{"formula": "La2Se3S", "sg": "Cm", "xc": "ML-r2SCAN+rVV10 and r2SCAN", "mean LO phonon frequency ωLO [meV]": 23.5}
{"formula": "Rb2AgGaF6", "sg": "R-3m", "xc": "ML-r²SCAN", "mean LO phonon frequency ωLO [meV]": 31.6}
{"formula": "SrB2C6", "sg": "Fmm2, orthorhombic", "xc": "ML-r²SCAN", "mean LO phonon frequency ωLO [meV]": 53.1}
{"formula": "Cs2B12H12", "sg": "Fm-3, cubic", "xc": "ML-r²SCAN", "mean LO phonon frequency ωLO [meV]": 17.8}
{"formula": "ZnHf2S5", "sg": "Cmcm, orthorhombic", "xc": "ML-r²SCAN", "mean LO phonon frequency ωLO [meV]": 35.3}
{"formula": "ordered Mg0.8Cd0.2S", "sg": "R3m, rhombohedral", "xc": "ML-r²SCAN", "mean LO phonon frequency ωLO [meV]": 46.4}
{"formula": "TbNbO4", "sg": "P1", "xc": "ML-r²SCAN", "mean LO phonon frequency ωLO [meV]": 68.4}
{"formula": "GdTi2AgGeO8", "sg": "P42/mmc", "xc": "ML-r²SCAN", "mean LO phonon frequency ωLO [meV]": 67.0}
{"formula": "BaCa2(AsO4)2", "sg": "R-3, rhombohedral", "xc": "ML-r²SCAN", "mean LO phonon frequency ωLO [meV]": 45.9}
{"formula": "TaNb2B3O12", "sg": "I4_1/amd, tetragonal", "xc": "ML-r²SCAN", "mean LO phonon frequency ωLO [meV]": 92.9}
{"formula": "Ag2GeF6", "sg": "P-1", "xc": "ML-r²SCAN", "mean LO phonon frequency ωLO [meV]": 30.3}
{"formula": "GeC", "sg": "R3m", "xc": "ML-r²SCAN", "mean LO phonon frequency ωLO [meV]": 94.3}
{"formula": "BiLuV2O8", "sg": "I-4m2, tetragonal", "xc": "ML-r²SCAN", "mean LO phonon frequency ωLO [meV]": 53.2}
{"formula": "KHC3O2", "sg": "P21/c", "xc": "ML-r²SCAN", "mean LO phonon frequency ωLO [meV]": 33.0}
{"formula": "Cd5SiTeSeS5", "sg": "Cc, monoclinic", "xc": "ML-r2SCAN+rVV10 and r2SCAN", "mean LO phonon frequency ωLO [meV]": 26.6}
{"formula": "RbLiHgSe2", "sg": "I-4m2, tetragonal", "xc": "ML-r²SCAN", "mean LO phonon frequency ωLO [meV]": 15.6}
{"formula": "Hg2AsPS6", "sg": "P-1, triclinic", "xc": "ML-r2SCAN+rVV10 and r2SCAN", "mean LO phonon frequency ωLO [meV]": 18.9}
{"formula": "ordered Sr0.75Ca0.25ClF", "sg": "P1, triclinic", "xc": "ML-r²SCAN", "mean LO phonon frequency ωLO [meV]": 35.4}
{"formula": "CsNaHgSe2", "sg": "Cmme, orthorhombic", "xc": "ML-r2SCAN+rVV10 and r2SCAN", "mean LO phonon frequency ωLO [meV]": 14.2}
{"formula": "SrAg3Sb3S8", "sg": "P2_1/m, monoclinic", "xc": "ML-r²SCAN", "mean LO phonon frequency ωLO [meV]": 22.7}
{"formula": "Cu3SiO5", "sg": "P-42_1c, tetragonal", "xc": "ML-r²SCAN", "mean LO phonon frequency ωLO [meV]": 58.8}
{"formula": "MgGe2Se3", "sg": "Immm, orthorhombic", "xc": "ML-r²SCAN", "mean LO phonon frequency ωLO [meV]": 23.3}
{"formula": "Y2ScBiO6", "sg": "Cmc21", "xc": "ML-r²SCAN", "mean LO phonon frequency ωLO [meV]": 58.9}
{"formula": "K2NaInP2", "sg": "Ibam, orthorhombic", "xc": "ML-r2SCAN+rVV10 and r2SCAN", "mean LO phonon frequency ωLO [meV]": 29.1}
{"formula": "SrTiGe2B2O10", "sg": "P1, triclinic", "xc": "ML-r²SCAN", "mean LO phonon frequency ωLO [meV]": 67.4}
{"formula": "RuPSe", "sg": "P2_1/c, monoclinic", "xc": "ML-r²SCAN", "mean LO phonon frequency ωLO [meV]": 43.7}
{"formula": "Cs3O3Br2", "sg": "Cm, monoclinic", "xc": "ML-r²SCAN", "mean LO phonon frequency ωLO [meV]": 18.1}
{"formula": "Cu4(SO4)Te", "sg": "P2_13, cubic", "xc": "ML-r²SCAN", "mean LO phonon frequency ωLO [meV]": 29.0}
{"formula": "Bi2TeS2", "sg": "Pm-3n, cubic", "xc": "ML-r2SCAN+rVV10 and r2SCAN", "mean LO phonon frequency ωLO [meV]": 22.2}
{"formula": "Y3AsS3", "sg": "R3m, rhombohedral", "xc": "ML-r2SCAN+rVV10 and r2SCAN", "mean LO phonon frequency ωLO [meV]": 34.5}
{"formula": "CsAcBe30Mo2S34", "sg": "R-3m", "xc": "ML-r2SCAN+rVV10 and r2SCAN", "mean LO phonon frequency ωLO [meV]": 49.9}
{"formula": "Na4TeI2", "sg": "I4/mmm, tetragonal", "xc": "ML-r2SCAN+rVV10 and r2SCAN", "mean LO phonon frequency ωLO [meV]": 19.0}